Calculated results with some random noise added

Formula & Symmetry & Case & Functional & Remark & Result \\
\hline
Al2O3 & - & interstitial F [-1], θ-phase & approximate r2SCAN & - & migration barrier (along [0 1 0]) 1.19 eV \\
HfO2 & - & Si interstitial in charge state +4, monoclinic & approximate HSE06 & - & kinetic barrier to long-range diffusion (within the (1 0 0) plane) 2.41 eV \\
ZnSe & - & interstitially diffusing C carrying total charge +2, zinc-blende & approximate r2SCAN & - & kinetic barrier to long-range diffusion (in all three dimensions) 0.81 eV \\
GeO2 & P42/mnm & interstitial Cl diffusion, rutile, charge +1 & approximate r2SCAN & - & migration barrier (along [0 0 1]) 1.05 eV \\
In2O3 & Ia-3 & Mo migration by the interstitial mechanism, bixbyite, charge +6 & approximate r2SCAN & r2SCAN's barrier changed by -0.56 eV from the smaller supercell to the larger, so it may not be converged in the cell's size; In r2SCAN another form that isn't compact lies up to 0.7 eV below the one that the barrier counts from; The lowest form's or the saddle's largest moves, in the smaller cell and then in HSE06, add up to over 0.8 Å, so HSE06's value is less sure & migration enthalpy (in all three dimensions) 2.46 eV \\
bixbyite Sc2O3 & - & B on Sc moving with a neighbouring V_Sc [-3] & approximate r2SCAN & - & rate-limiting migration barrier (in all three dimensions) 2.78 eV \\
zinc-blende ZnS & - & interstitially diffusing H in charge state +1 & approximate HSE06 & - & migration barrier (in all three dimensions) 0.55 eV \\
SnO2 & - & interstitial Ta atom, q = +5, rutile & approximate r2SCAN & r2SCAN's barrier changed by -0.42 eV from the smaller supercell to the larger, so it may not be converged in the cell's size; The lowest form's or the saddle's largest moves, in the smaller cell and then in HSE06, add up to over 0.8 Å, so HSE06's value is less sure & migration barrier (along [1 0 0]) 1.08 eV \\
zinc-blende CdTe & - & interstitial He in charge state 0 & approximate r2SCAN & - & activation energy for migration (in all three dimensions) 0.59 eV \\
SiGe & F-43m & migration of interstitial Co, ordered zinc-blende, charge +1, unpaired electrons: 2 & approximate HSE06 & - & migration barrier (in all three dimensions) 0.44 eV \\
β-Si3N4 & - & 0 state of interstitial He atoms & approximate r2SCAN & - & migration energy (along [0 0 1]) 0.3 eV \\
Ta & - & F in interstitial configuration, bcc & approximate r2SCAN & - & kinetic barrier to long-range diffusion (in all three dimensions) 0.21 eV \\
rock-salt TaC & - & F in interstitial configuration & approximate r2SCAN & - & migration barrier (in all three dimensions) 1.59 eV \\
rock-salt MgO & - & vacancy-mediated Zn_Mg (V_Mg partner) in charge state -2 & approximate r2SCAN & 1 of the search's elastic bands or relaxations gave no result, which could hide a lower path & rate-limiting migration barrier (in all three dimensions) 1.61 eV \\
cubic BN & - & F(i) in the +1 charge state & approximate r2SCAN & r2SCAN's barrier changed by +0.38 eV from the smaller supercell to the larger, so it may not be converged in the cell's size & migration energy (in all three dimensions) 1.23 eV \\
TiSi2 & Fddd & vacancy-mediated Nb_Ti (V_Ti partner), C54 & approximate r2SCAN & - & diffusion barrier (in all three dimensions) 4.93 eV \\
Si2N2O & Cmc21 & substitutional C on the N sublattice diffusing with a N vacancy in the 0 charge state, orthorhombic & approximate r2SCAN & - & kinetic barrier to long-range diffusion (along [0 0 1]) 5.85 eV \\
InGaAs2 & P-4m2 & B migration by the interstitial mechanism, ordered zinc-blende, charge +1 & approximate r2SCAN & - & activation energy for migration (within the (0 0 1) plane) 1.49 eV \\
GaN & P63mc & interstitial W atoms with charge +3, wurtzite, unpaired electrons: 1 & approximate HSE06 & - & activation energy for migration (within the (0 0 1) plane) 1.19 eV \\
garnet Y3Al5O12 & - & As_int carrying total charge -1 & approximate HSE06 & In r2SCAN a form with the displaced host atom further from the guest, or the host further rearranged, lies up to 0.4 eV below the lowest compact form; The lowest form's or the saddle's largest moves, in the smaller cell and then in HSE06, add up to over 0.8 Å, so HSE06's value is less sure & rate-limiting migration barrier (in all three dimensions) 1.07 eV \\
Ga2O3 & - & Ta atom at an interstitial site carrying total charge +5, β-phase & approximate r2SCAN & In r2SCAN a form with the displaced host atom further from the guest, or the host further rearranged, lies up to 0.3 eV below the lowest compact form; The r2SCAN search in 240 sites also met a path whose top is at only about 1.6 eV & diffusion barrier (along [0 1 0]) 1.56 eV \\
La2O3 & - & interstitially diffusing Pt [0], hexagonal & approximate r2SCAN & - & long-range migration barrier (within the (0 0 1) plane) 0.75 eV \\
SiO2 & - & Ar_i(0), α-quartz & approximate r2SCAN & - & hopping barrier for long-range diffusion (along [0 0 1]) 0.33 eV \\
HfZrO4 & Pc & +3 state of diffusing Co interstitials, ordered ferroelectric & approximate r2SCAN & At the highest saddle the closed shell isn't the lowest electronic state; If the spin changes on the way, to 2 unpaired electrons, the barrier in r2SCAN in the smaller cell could be as low as 3.18 eV; If the spin changes on the way, to 4 unpaired electrons, the barrier in r2SCAN could be as low as 2.86 eV; If the spin changes on the way, to 4 unpaired electrons, the barrier in HSE06 could be as low as 2.88 eV & hopping barrier for long-range diffusion (along [1 0 0]) 3.51 eV \\
CoSi2 & - & Ru_Co + V_Co complex, fluorite-type & approximate r2SCAN & - & kinetic barrier to long-range diffusion (in all three dimensions) 2.41 eV \\
fcc Au & - & C in interstitial configuration & approximate r2SCAN & - & migration barrier (in all three dimensions) 0.74 eV \\
TiC & - & interstitial He atom, rock-salt & approximate r2SCAN & - & migration enthalpy (in all three dimensions) 0.81 eV \\
rock-salt ZrN & - & vacancy-assisted Mn on Zr sites (with V_Zr) & approximate r2SCAN & The lowest form has the vacancy as far from the guest as the definition allows, so they may repel, and be kept together only by the definition & migration barrier (in all three dimensions) 3.56 eV \\
GaSb & F-43m & interstitial fluorine diffusion, zinc-blende, charge -1 & approximate r2SCAN & - & migration energy (in all three dimensions) 0.47 eV \\
AlN & P63mc & cobalt migration by the interstitial mechanism, wurtzite, charge +1, unpaired electrons: 2 & approximate r2SCAN & - & kinetic barrier to long-range diffusion (within the (0 0 1) plane) 1.54 eV \\
Ge & Fd-3m & Ag migration by the interstitial mechanism, diamond-cubic, charge +1 & approximate r2SCAN & - & migration barrier (in all three dimensions) 0.08 eV \\
Si & Fd-3m & vacancy-mediated Sb diffusion, diamond-cubic, on Si's site, paired with a vacancy of Si, charge -1 & approximate r2SCAN & - & migration enthalpy (in all three dimensions) 1.13 eV \\